{"compound": "Tl2HfTa3O12", "space_group": "P312", "method": "ML-r2SCAN+rVV10", "rigidity modulus [GPa]": 61}
{"compound": "amorphous silicon lanthanum yttrium oxynitride (La/(Si+La+Y) = 0.29, Y/(Si+La+Y) = 0.2, N/(N+O) = 0.07)", "method": "an ML model of a learned potential", "specific mass [g/cm^3]": 4.31}
{"compound": "tetragonal scandium chromium iron silicide (ScCr₅Fe₃Si₅)", "space_group": "P4/mmm", "system": "(111) slab", "method": "ML-RPBE", "Ead of H using RPBE [eV]": -0.71}
{"compound": "tetragonal intermetallic Be₃Zn₂Ni₃Mo₂", "space_group": "I4/mmm", "method": "ML-r²SCAN", "Drude plasma energy ħΩ_p [eV]": 4.45}
{"compound": "Ni2LiGa", "space_group": "Fm-3m", "system": "(110) surface", "method": "ML-RPBE", "Ead of C using RPBE [eV]": 2.02}
{"compound": "In(101)/1L BiOI contact", "method": "ML-r2SCAN+rVV10", "work of adhesion W_adh for rigid separation [J/m^2]": 0.32}
{"compound": "AlNbO₄(001)/MoO₃(100) heterointerface", "method": "ML-r2SCAN+rVV10 with HSE06 band edges", "band offset VBM(AlNbO₄) − VBM(MoO₃) [eV]": 1.63}
{"compound": "Sb(0001)/1L MoSSe (Se side down) contact", "method": "ML-r2SCAN+rVV10", "work of adhesion W_adh for rigid separation [J/m^2]": 0.24}
{"compound": "tetragonal scandium tantalum nitride (ScTaN₂)", "space_group": "P4/mmm", "system": "(110) slab", "method": "an ML model of the study of adsorption in HSE06+D4 (starting from r2SCAN+rVV10's structures)", "CO adsorption energy (HSE06+D4) [eV]": -1.25}
{"compound": "amorphous W₀.₅Al₀.₂₇Sr₀.₁₄Ge₀.₀₉O₂.₂₃", "method": "ML-r²SCAN", "remark": "a learned potential made the glass", "dielectric constant κ (static)": 8.4}
{"compound": "orthorhombic cesium gadolinium manganese oxide (CsGdMnO₃)", "space_group": "Cmcm", "system": "neutral vacant cesium site, Cs-rich", "method": "ML-r²SCAN", "ΔEf [eV]": 2.66}
{"compound": "trigonal MgAg₂PdPt₄Rh₂S₂", "space_group": "P31m", "method": "ML-r²SCAN", "rigidity modulus [GPa]": 51}
{"compound": "monoclinic Zn₃O(SO₄)₂ (zinc oxysulfate)", "space_group": "P2₁/m", "system": "lithium on the zinc site", "method": "ML-DD-RSH-CAM", "remark": "further charges may be stable", "acceptor ionization energy (0/-) [eV]": 2.37}
{"compound": "monoclinic potassium yttrium hafnium sulfide (K₃Y₂HfS₆)", "space_group": "C2/m", "method": "ML-r2SCAN+D4", "heat of formation [eV atom⁻¹]": -2.02}
{"compound": "cubic intermetallic VMo₃", "space_group": "Fm-3m", "method": "ML-PBEsol+SOC", "intrinsic resistivity at 300 K [μΩ·cm]": 5.5}
{"compound": "rhombohedral Sb₄TeS₂", "space_group": "R3c", "system": "(11-26) slab", "method": "ML-r2SCAN+D4", "surface energy per unit area [J/m^2]": 0.34}
{"compound": "Au(111)/CaGa₂As₂(11-20) interface, fit 3", "method": "ML-r2SCAN+rVV10 with HSE06 band edges", "remark": "this method failed a lab check", "φBn [eV]": 0.85}
{"compound": "ζ-Fe2N-type Mo₂C(111)/CoAl(110) interface", "method": "ML-r2SCAN+rVV10", "remark": "this method failed a lab check", "W_sep [J/m^2]": 3.30}
{"compound": "monoclinic manganese indium chromium sulfide (Mn₂InCrS₆)", "space_group": "C2/m", "method": "ML-r2SCAN+rVV10", "bulk modulus K [GPa]": 59}
{"compound": "orthorhombic Ca₂GeO₄ (calcium orthogermanate)", "space_group": "Pnma", "system": "iron on the calcium site", "method": "ML-DD-RSH-CAM", "remark": "further charges may be stable", "acceptor ionization energy (0/-) [eV]": 7.10}
{"compound": "β-AlScO₃–β-Al₀.₅In₀.₅GaO₃ heterointerface on β-Al₀.₇₅In₀.₅Ga₀.₇₅O₃(−201)", "method": "an ML model of a dielectric-dependent hybrid+SOC", "remark": "this method failed a lab check", "band offset VBM(β-AlScO₃) − VBM(β-Al₀.₅In₀.₅GaO₃) [eV]": -0.48}
{"compound": "tetragonal strontium magnesium titanium arsenide (Sr₂Mg₅TiAs₆)", "space_group": "I-42d", "method": "ML-HSEsol", "high-frequency dielectric constant": 8.5}
{"compound": "orthorhombic vanadium nickel boride (VNiB₂)", "space_group": "Pnma", "method": "ML-r²SCAN", "bulk modulus K [GPa]": 278}
{"compound": "triclinic C₁₁H₁₇NO₃", "space_group": "P1", "method": "ML-r2SCAN+rVV10", "electron effective mass m* [m_0]": 7.3}